Predictions of a model fitted to DFT for real and hypothetical materials (not calculations)

When a neutral vacancy on the O sublattice in gold aluminum oxide (AuAl₃₁O₄₈) [R3] (O-rich) is calculated with ML-DFT-r2SCAN, the formation energy is 2.5 eV.
When a neutral vacancy on the Na sublattice in Cs₂NaCr₂ intermetallic [C2/c] (Na-rich) is calculated with ML-DFT-r2SCAN, the formation energy is 0.5 eV.
We ran ML-DFT-r2SCAN on a neutral vacancy on the Pt sublattice in Mn₄Fe₃AgIr₆Pt₂ [Imm2] (Pt-rich) and found that its formation energy is 2.0 eV.
We ran ML-DFT-r2SCAN on a neutral vacancy on the Ru sublattice in gallium ruthenium oxide (GaRuO₄) [P2₁/c] (Ru-rich) and found that its formation energy is 7.9 eV.
When a neutral vacancy on the As sublattice in AgSbAsO₆ [C2/c] (As-rich) is calculated with ML-DFT-r2SCAN, the formation energy is 8.4 eV.
When a neutral vacancy on the S sublattice in bismuth scandium sulfide (BiScS₃) [Fddd] (S-rich) is calculated with ML-r²SCAN+rVV10, the formation energy is 2.2 eV.
When a neutral vacancy on the Ta sublattice in tantalum aluminum silicide (TaAlSi) [P6̄m2] (Ta-rich) is calculated with ML-DFT-r2SCAN, the formation energy is 1.9 eV.
We ran ML-DFT-r2SCAN on a neutral vacancy on the P sublattice in titanium diphosphide (TiP₂) [Pnma] (P-rich) and found that its formation energy is 1.1 eV.
When a neutral vacancy on the O sublattice in PBiO₄ [I4̄] (O-rich) is calculated with ML-DFT-r2SCAN, the formation energy is 4.0 eV.
We ran ML-DFT-r2SCAN on a neutral vacancy on the S sublattice in cobalt uranium sulfide (CoUS₃) [Pnma] (S-rich) and found that its formation energy is 2.3 eV.
We ran ML-DFT-r2SCAN on a neutral vacancy on the P sublattice in yttrium iron phosphide (YFe₄P₂) [P4₂/mnm] (P-rich) and found that its formation energy is 3.3 eV.
When a neutral vacancy on the K sublattice in K₃MgIr₈ intermetallic [R3m] (K-rich) is calculated with ML-DFT-r2SCAN, the formation energy is 0.9 eV.